formula	symmetry	method	remark	highest-frequency Γ mode without LO–TO splitting [cm^-1]
cubic Mg$_{2}$Zn$_{2}$Se$_{3}$O	P$\bar{4}$3m, cubic	ML-r²SCAN	without LO-TO splitting	442
hexagonal SrAgBi	P6$_{3}$/mmc, hexagonal	ML-r²SCAN+rVV10	without LO-TO splitting	145
trigonal Ba$_{3}$Zr$_{2}$O$_{7}$	P$\bar{3}$m1, trigonal	ML-PBE0	without LO-TO splitting	732
hexagonal Li$_{18}$Mn$_{3}$Sb$_{4}$Se$_{18}$	P$\bar{6}$, hexagonal	ML-r²SCAN+rVV10	without LO-TO splitting	397
monoclinic CsBiP$_{2}$S$_{6}$	P2$_{1}$, monoclinic	ML-r²SCAN	without LO-TO splitting	647
tetragonal CuCaF$_{4}$	I4/mcm, tetragonal	ML-r²SCAN	without LO-TO splitting	514
Ti2Ni2SiSb	I-42d	ML-r²SCAN	without LO-TO splitting	355
Ni7Zn6Co2	Fd-3m	ML-r²SCAN	without LO-TO splitting	288
triclinic YHf$_{3}$GaSe$_{2}$	P1, triclinic	ML-r²SCAN	without LO-TO splitting	244
tetragonal CdZr(AsO$_{4}$)$_{2}$	I$\bar{4}$m2, tetragonal	ML-r²SCAN	without LO-TO splitting	914
monoclinic BaSr(CS$_{3}$)$_{2}$	Cc, monoclinic	ML-r²SCAN	without LO-TO splitting	1007
Ca2MnSbO6	P-1	ML-r²SCAN+U	without LO-TO splitting	739
triclinic Zn$_{2}$CrS$_{2}$O$_{8}$	P$\bar{1}$, triclinic	ML-r²SCAN+U	without LO-TO splitting	1178
monoclinic Li$_{2}$MgGeO$_{4}$	Pc, monoclinic	ML-r²SCAN+rVV10	without LO-TO splitting	768
ZnCr2CdO8	Cmcm	ML-r²SCAN0	without LO-TO splitting	1044
monoclinic SbTeP$_{2}$Se$_{2}$S$_{4}$	P2$_{1}$/m, monoclinic	ML-r²SCAN+rVV10	without LO-TO splitting	585
Sr2In4SbAs5	Cmc21	ML-r²SCAN+rVV10	without LO-TO splitting	226
rhombohedral MgSnAsP	R3m, rhombohedral	ML-r²SCAN+rVV10	without LO-TO splitting	351
tetragonal V$_{2}$O$_{5}$	P4/n, tetragonal	ML-r²SCAN	without LO-TO splitting	1042
Ba3Ga10GeO20	C2/m	ML-r²SCAN	without LO-TO splitting	834
rhombohedral MgTa$_{7}$O$_{12}$	R3, rhombohedral	ML-r²SCAN	without LO-TO splitting	754
S16H12MnN2O4	P-1	ML-r²SCAN+rVV10	without LO-TO splitting	3550
triclinic HgTiGeO$_{5}$	P$\bar{1}$, triclinic	ML-r²SCAN	without LO-TO splitting	868
orthorhombic CdGaP$_{4}$	C222$_{1}$, orthorhombic	ML-HSEsol	without LO-TO splitting	472